| crystal | symmetry | method | predicted electronic band gap [eV] |
|---|---|---|---|
| Sr8Ni7O24 | #221 | ML-r²SCAN | 0.00 |